Machine-learning estimates, not calculations

With surrogate r2SCAN+rVV10, we obtain for B2 TiTc(111) on trigonal Ag2F(10-10) a work per unit area to separate the interface into two free surfaces of 3.2 J/m^2.

With surrogate r2SCAN+rVV10, we obtain for orthorhombic Ti9Se2(010) on C40 NbGe2(10-10) a work per unit area to separate the interface into two free surfaces of 2.6 J/m^2.